Properties predicted by machine learning for possibly hypothetical materials:

ML-r²SCAN+rVV10 gives the (01-18) surface of BaCaPdZn [R3m] an E_surf of 0.61 J m⁻².